Estimated by a model fitted to DFT

Formula	Theory	Remark	Work of separation [J/m^2]
Pm-3m RuAl(110) on R-3c GaF3(01-12)	estimated r²SCAN+rVV10	this method failed a lab check: work of separation	0.72
La2BiO2 (103)/HfSe3 (10-1)	estimated r²SCAN+rVV10	this method failed a lab check: work of separation	0.89
Pb (100)/Fe (111)	estimated r²SCAN+rVV10	-	2.38
Ir3Ge7 (110)/CrSi2 (10-10)	estimated r²SCAN+rVV10	this method failed a lab check: work of separation	3.22
Cr2AlC (10-10)/YGa2 (10-11)	estimated r²SCAN+rVV10	-	1.97
Al (111)/ZrO2 (100) (polar orthorhombic hafnia structure) interface	estimated r²SCAN+rVV10	this method failed a lab check: a work of adhesion's change between two substrates	1.26
Pd(001) on Mo2N(001) (anti-anatase structure)	estimated r²SCAN+rVV10	this method has passed no lab check, and failed one on pairs that react	3.73
Fm-3m TiN(100) on Fm-3m SrCl2(111)	estimated r²SCAN+rVV10	this method failed a lab check: work of separation	0.32
Sr (10-11)/Sr2NBr (10-14)	estimated r²SCAN+rVV10	this method failed a lab check: work of separation	0.59
Sc (0001)/Al2O3 (0001) (corundum structure) interface	estimated r²SCAN+rVV10	this method failed a lab check: a work of adhesion's change between two substrates	2.36
R-3c GaF3(10-14) on I-42d SiO2(100)	estimated r²SCAN+rVV10	-	2.19
Ti3AlN (111)/Ni (100)	estimated r²SCAN+rVV10	-	5.12
As (0001)/ZrS2 (0001)	estimated r²SCAN+rVV10	this method failed a lab check: work of separation	0.4
Cmmm Ta5B6(010) on Fm-3m HgF2(110)	estimated r²SCAN+rVV10	this method failed a lab check: work of separation	2.84
MoGe2 (100)/IrGe (101)	estimated r²SCAN+rVV10	-	4
YbPd (110)/trigonal SiO2 (10-11)	estimated r²SCAN+rVV10	this method failed a lab check: work of separation	2.85